Predictions of a model fitted to DFT.

tetragonal LaNiRuP<sub>2</sub> (space group I-4m2, #119) by ML-DFT-r2SCAN => Drude plasma frequency 3.88 eV
BaNi2As2 (space group C2/c) by ML-DFT-r2SCAN => Drude plasma frequency 2.87 eV
Zn2Pt5Pb2 (space group P4/mmm) by ML-DFT-r2SCAN => Drude plasma frequency 4.64 eV
TcHCl (space group I-4m2) by ML-DFT-r2SCAN => Drude plasma frequency 2.82 eV
rhombohedral Pd<sub>4</sub>Mo (space group R-3m, #166) by ML-DFT-r2SCAN => Drude plasma frequency 6.20 eV
tetragonal Co<sub>5</sub>SiP<sub>2</sub> (space group I-4m2, #119) by ML-r2SCAN+rVV10 => Drude plasma frequency 2.96 eV
tetragonal ZrMo<sub>3</sub> (space group P4/mmm, #123) by ML-DFT-r2SCAN => Drude plasma frequency 6.88 eV
monoclinic Sc<sub>4</sub>GaSe<sub>2</sub>S (space group P2/m, #10) by ML-DFT-r2SCAN => Drude plasma frequency 3.49 eV
TaGaCoMoRu4 (space group R3m) by ML-DFT-r2SCAN => Drude plasma frequency 2.38 eV
orthorhombic MgTi<sub>5</sub>In<sub>2</sub> (space group Amm2, #38) by ML-DFT-r2SCAN => Drude plasma frequency 1.66 eV
monoclinic Li<sub>6</sub>Ag<sub>5</sub>Cd (space group C2/m, #12) by ML-DFT-r2SCAN => Drude plasma frequency 6.59 eV
monoclinic ScHfZnSi<sub>2</sub> (space group C2/m, #12) by ML-DFT-r2SCAN => Drude plasma frequency 3.32 eV
monoclinic Ni<sub>5</sub>Sc<sub>3</sub> (space group C2/c, #15) by ML-DFT-r2SCAN => Drude plasma frequency 2.70 eV
rhombohedral LaY<sub>7</sub>Rh<sub>48</sub>S<sub>8</sub> (space group R3m, #160) by ML-DFT-r2SCAN => Drude plasma frequency 2.82 eV
Y2Mo3Si4 (space group P21/c) by ML-DFT-r2SCAN => Drude plasma frequency 1.62 eV
hexagonal Pt<sub>7</sub>Hf (space group P-6m2, #187) by ML-DFT-r2SCAN => Drude plasma frequency 4.45 eV
triclinic NaCu<sub>3</sub>Pb<sub>2</sub>Se<sub>6</sub> (space group P1, #1) by ML-r2SCAN+rVV10 => Drude plasma frequency 1.03 eV
Nb4InC2S (space group P-6m2) by ML-DFT-r2SCAN => Drude plasma frequency 4.46 eV
tetragonal Y<sub>2</sub>RhCu<sub>3</sub>Ge<sub>4</sub> (space group P-4m2, #115) by ML-DFT-r2SCAN => Drude plasma frequency 4.59 eV
orthorhombic Ca<sub>2</sub>Ag<sub>4</sub>Al<sub>5</sub> (space group Immm, #71) by ML-DFT-r2SCAN => Drude plasma frequency 4.28 eV
orthorhombic Ti<sub>3</sub>GaC (space group Cmmm, #65) by ML-DFT-r2SCAN => Drude plasma frequency 3.03 eV
TiFeMnRh (space group P4mm) by ML-DFT-r2SCAN => Drude plasma frequency 3.03 eV
orthorhombic YHf<sub>3</sub>In<sub>7</sub>Sn<sub>5</sub>Ir<sub>2</sub> (space group Fmm2, #42) by ML-DFT-r2SCAN => Drude plasma frequency 3.28 eV
monoclinic LaCuGe<sub>3</sub> (space group C2/m, #12) by ML-DFT-r2SCAN => Drude plasma frequency 3.22 eV
rhombohedral Sr<sub>7</sub>Li<sub>4</sub>La<sub>3</sub>Ge<sub>18</sub> (space group R3m, #160) by ML-DFT-r2SCAN => Drude plasma frequency 2.02 eV
tetragonal MgB<sub>2</sub> (space group I4<sub>1</sub>/amd, #141) by ML-r2SCAN, from the Fermi surface => average plasma frequency 6.68 eV
YNb3Fe6B7 (space group I4/mcm) by ML-DFT-r2SCAN => Drude plasma frequency 2.23 eV
orthorhombic La<sub>2</sub>Co<sub>2</sub>Zn (space group Immm, #71) by ML-DFT-r2SCAN => Drude plasma frequency 2.67 eV
HgPdPt2S4 (space group P42/mmc) by ML-DFT-r2SCAN => Drude plasma frequency 0.85 eV
tetragonal Ba<sub>2</sub>CaCr<sub>15</sub>Ga<sub>3</sub>As<sub>2</sub>P<sub>4</sub> (space group P4/mmm, #123) by ML-DFT-r2SCAN => Drude plasma frequency 2.19 eV
trigonal Mn<sub>9</sub>Zn<sub>3</sub>Cr<sub>6</sub>Cu<sub>3</sub>P<sub>10</sub> (space group P-3m1, #164) by ML-DFT-r2SCAN => Drude plasma frequency 1.61 eV
tetragonal Cu<sub>4</sub>Au<sub>3</sub>Ge (space group P4/mmm, #123) by ML-DFT-r2SCAN => Drude plasma frequency 6.78 eV